Estimated by a model fitted to DFT

Crystal	Space group	Case	Method	Remark	Result
wurtzite AlN	-	Ga in interstitial configuration, q = -1	surrogate HSE06	-	hopping barrier for long-range diffusion 1.33 eV
CuAu-I ordered InGaAs2	-	Sr on the Ga sublattice and O at an interstitial site on neighbouring sites, an ordered alloy	ML-estimated HSE06	shallow levels aren't counted	0/-1 thermodynamic level (from VBM) 0.15 eV
4H-SiC	P63mc	Be substituting for Si next to an extra, interstitial Na atom	ML-estimated HSE06	-	Fermi-level-dependent binding energy at the valence band's top 0.77 eV
α-quartz SiO2	P3221	O_i defect immediately neighbouring Sb at a site normally held by Si	ML-predicted HSE06	-	energy lowering upon pairing, Sb_Si(+1) + O_i(-1) → Sb_Si–O_i(0) 2.18 eV
rutile (TiO2)	-	Mo_Ti-Ti_i complex	ML-predicted HSE06	-	charge-conserving binding energy for Mo_Ti(+1) + Ti_i(+4) → Mo_Ti–Ti_i(+5) -0.04 eV
β-Si3N4	-	Na on Si's site next to interstitial Fe	ML-HSE06	-	E_B (neutral) 4.92 eV
CaF2	Fm-3m	In at a site normally held by Ca paired with Hf substituting for Ca at nearest-neighbour distance	ML-predicted HSE06	shallow levels aren't counted	depth of the +1/0 level below the CBM 1.55 eV
A-La2O3	-	C on O's site next to interstitial Cl	ML-estimated HSE06	-	equilibrium binding energy at mid-gap 1.95 eV
wurtzite GaN	-	nearest-neighbour pair of substitutional Si on the N site and a single Ge atom replacing Ga	surrogate HSE06	-	pair binding energy (Ge_Ga(+1) + Si_N(+1) → Ge_Ga–Si_N(+2)) -0.09 eV
rhombohedral LaAlO3	-	nearest-neighbour pair of the C_La substitutional defect and Nb substituting for La	ML-predicted HSE06	shallow levels aren't counted	0/-1 charge-state transition energy above the VBM 3.83 eV
m-HfO2	-	single N interstitial next to Lu at a site normally held by Hf	estimated HSE06	shallow levels aren't counted	-1/-2 charge-state transition energy above the VBM 2.87 eV
bulk hexagonal BN	-	1NN complex of one As atom in place of a host N atom with O on the N sublattice	ML-estimated HSE06	shallow levels aren't counted	transition level above valence band (0/-1) 5.08 eV